Values estimated by a neural network for real and hypothetical materials (not simulated directly).

Q: What does ML-r2SCAN+rVV10 give for Pm-3m BaNbO3(100) on P-4m2 AlInAs2(001) [zincblende (100)]?
A: The closest atomic contact across the interface is 2.32 Å.

Task: estimate the ML-r2SCAN+rVV10 result for Fm-3m CaTe(100) on Imma MgB7(011).
Answer: closest atomic contact across the interface 2.38 Å

Task: estimate the ML-r2SCAN+rVV10 result for a ZnO(0001)A/FeAs₂(010) stack.
Answer: closest atomic contact across the interface 1.78 Å

Task: estimate the ML-r2SCAN+rVV10 result for a GaSb(110)/BaO(100) stack.
Answer: closest atomic contact across the interface 1.88 Å

Q: What does ML-r2SCAN+rVV10 give for a LuMg(100)/Ti₂AlN(0001) stack?
A: The closest atomic contact across the interface is 2.82 Å.

Task: estimate the ML-r2SCAN+rVV10 result for F-43m TiPtGe(110) on P-43m Cu3NbSe4(100).
Answer: closest atomic contact across the interface 2.43 Å

Task: estimate the ML-r2SCAN+rVV10 result for a BiSe₂(100)/LaSeF(101̄2) stack, fit 2.
Answer: closest atomic contact across the interface 2.41 Å

Task: estimate the ML-r2SCAN+rVV10 result for an Ag₃PS₄(010)/GaP(111)A stack, fit 2.
Answer: closest atomic contact across the interface 2.31 Å

Q: What does ML-r2SCAN+rVV10 give for a CaO(100)/CuTe(001) stack?
A: The closest atomic contact across the interface is 3.39 Å.

Task: estimate the ML-r2SCAN+rVV10 result for a Ti₆Ge₅(010)/CuAl₂(101) stack, fit 4.
Answer: closest atomic contact across the interface 2.42 Å

Q: What does ML-r2SCAN+rVV10 give for a KCl(100)/TaRuSb(110) stack?
A: The closest atomic contact across the interface is 2.59 Å.

Task: estimate the ML-r2SCAN+rVV10 result for a bcc W(110)/trigonal Pr₂O₃(0001) stack.
Answer: closest atomic contact across the interface 2.06 Å

Q: What does ML-r2SCAN+rVV10 give for a HfSi₂(010)/SrTiN₂(001) stack?
A: The closest atomic contact across the interface is 2.03 Å.

Task: estimate the ML-r2SCAN+rVV10 result for Fm-3m CaSe(100) on Pnma SrCO3(101).
Answer: closest atomic contact across the interface 2.42 Å

Task: estimate the ML-r2SCAN+rVV10 result for Im-3m Ta(110) on Cmc21 K2Se3(100).
Answer: closest atomic contact across the interface 2.52 Å

Task: estimate the ML-r2SCAN+rVV10 result for P6/mmm YSi2(10-11) on Pnma CaSc2O4(100).
Answer: closest atomic contact across the interface 1.78 Å

Task: estimate the ML-r2SCAN+rVV10 result for R-3c LaAlO3(10-14) on F-43m SiGe(110).
Answer: closest atomic contact across the interface 1.73 Å

Q: What does ML-r2SCAN+rVV10 give for a PdAs₂(110)/NdAlO₃(112̄0) stack?
A: The closest atomic contact across the interface is 1.89 Å.

Task: estimate the ML-r2SCAN+rVV10 result for a GeS(001)/rhombohedral Ga₂O₃(011̄2) stack.
Answer: closest atomic contact across the interface 1.94 Å

Task: estimate the ML-r2SCAN+rVV10 result for a tetragonal ZrO₂(101)/Sr₃P₂O₈(011̄2) stack.
Answer: closest atomic contact across the interface 2.19 Å

Task: estimate the ML-r2SCAN+rVV10 result for a SrHfO₃(010)/YMg(110) stack.
Answer: closest atomic contact across the interface 2.15 Å

Task: estimate the ML-r2SCAN+rVV10 result for a LaSn₃(111)/PdS₂(001) stack.
Answer: closest atomic contact across the interface 2.76 Å

Q: What does ML-r2SCAN+rVV10 give for a Bi(0001)/ScSi(111) stack?
A: The closest atomic contact across the interface is 2.81 Å.

Task: estimate the ML-r2SCAN+rVV10 result for a PrHg(110)/As₂Te₃(001) stack.
Answer: closest atomic contact across the interface 2.72 Å

Q: What does ML-r2SCAN+rVV10 give for an In(110)/CrO₂(110) stack?
A: The closest atomic contact across the interface is 2.12 Å.

Task: estimate the ML-r2SCAN+rVV10 result for a Tc(0001)/AlP(111)A stack.
Answer: closest atomic contact across the interface 2.40 Å

Task: estimate the ML-r2SCAN+rVV10 result for Fm-3m Na2Se(111) on Ibam Ba2ZnSb2(010).
Answer: closest atomic contact across the interface 3.09 Å

Q: What does ML-r2SCAN+rVV10 give for a La₂O₂S(0001)/hexagonal MoTe₂(0001) stack?
A: The closest atomic contact across the interface is 3.32 Å.

Q: What does ML-r2SCAN+rVV10 give for a trigonal SiO₂(101̄0)/BaAgSb(101̄2) stack, fit 2?
A: The closest atomic contact across the interface is 2.26 Å.

Task: estimate the ML-r2SCAN+rVV10 result for a LiOH(001)/bcc W(100) stack.
Answer: closest atomic contact across the interface 2.10 Å

Q: What does ML-r2SCAN+rVV10 give for Fd-3m LaMg2(111) on Pn-3m SiC2N4(111)?
A: The closest atomic contact across the interface is 2.19 Å.

Task: estimate the ML-r2SCAN+rVV10 result for Pnma SnS(100) on P21/m HfTe3(001).
Answer: closest atomic contact across the interface 3.60 Å